Surrogate-model predictions

- LaMg₃(111)/CaMgC₂O₆(101̄4) interface: surrogate r2SCAN+rVV10 (remark: this method failed a lab check: work of separation) work of separation 0.7 J/m²
- Ti(0001)/Al(100) interface: surrogate r2SCAN+rVV10 work of separation 3.76 J/m²
- InSb(110)/AgAuF₄(110) interface: surrogate r2SCAN+rVV10 work of separation 0.95 J/m²
- MoGe₂(001)/IrGe₄(0001) interface: surrogate r2SCAN+rVV10 work of separation 2.96 J/m²
- La(001)/ZrO₂(101) (tetragonal zirconia type): surrogate r2SCAN+rVV10 (remark: this method failed a lab check: a work of adhesion's change between two substrates) work of separation 1.42 J/m²
- Fe(110)/Pm(0001) interface: surrogate r2SCAN+rVV10 work of separation 3.4 J/m²
- Na(100)/RbTmO₂(101̄1) interface: surrogate r2SCAN+rVV10 (remark: this method failed a lab check: work of separation) work of separation 0.51 J/m²
- LaPd₃(111)/Ag(111) interface: surrogate r2SCAN+rVV10 work of separation 2.37 J/m²
- P63/mmc Nb2AlC(0001) on P-3m1 MgI2(0001): surrogate r2SCAN+rVV10 (remark: this method failed a lab check: work of separation) work of separation 0.42 J/m²
- Im-3m Ta(100) on P3121 IrGe4(10-10): surrogate r2SCAN+rVV10 work of separation 3.89 J/m²
- Pnma Pt3Ge2(100) on P41212 TeO2(100): surrogate r2SCAN+rVV10 (remark: this method failed a lab check: work of separation) work of separation 0.7 J/m²
- Pb(100)/CoGe(100) interface: surrogate r2SCAN+rVV10 work of separation 1.56 J/m²
- Y₂C₃(100)/InGaAs₂(001) [zincblende (100)] interface: surrogate r2SCAN+rVV10 (remark: this method failed a lab check: work of separation) work of separation 2.01 J/m²
- Fm-3m Co(100) on Fm-3m TaC(100): surrogate r2SCAN+rVV10 work of separation 3.06 J/m²
- P4/mcc NbTe4(100) on P63/mmc Ti(10-10): surrogate r2SCAN+rVV10 work of separation 2.66 J/m²
- cubic GeTe(100)/CaAgAs(101̄0) interface: surrogate r2SCAN+rVV10 work of separation 1.17 J/m²